Values estimated by a neural network for real and hypothetical materials:

Formula & Symmetry & Functional & Cohesive energy [eV/atom] \\
\hline
triclinic ReSn₄Hg₃Ag₈Te₁₆ & P1 & ML-r2SCAN+rVV10 & 2.84 \\